Estimates, from a fitted model

# ML-estimated forbidden gap [electron-volts]; ML-estimated bulk modulus K [GPa]; ML-estimated highest phonon frequency [cm⁻¹]; ML-estimated elastic modulus [GPa]
K₁.₂Rb₀.₈Ge₂Se₅: 2.2, 15, 327, 22.4
KLa₀.₇₄Y₀.₂₆Se₂: 3.1, 35, 186, 53
Pr₄HfSe₄O₄: 1.3, 90, 499, 110
Rb₀.₆Cs₀.₄F: 9.9, 27, 177, 31.4
CuAl₂Br₈: 2.9, 9, 455, 13.3
Nb2SnTe4: 0.17, 56, 255, 76
Cu₁.₉₅ZnGe₀.₃₇Sn₀.₀₃₂Si₀.₆₀₈Se₄: 1.7, 70, 415, 75
NbH8N2SF5: 3.7, 20, 2711, 25.4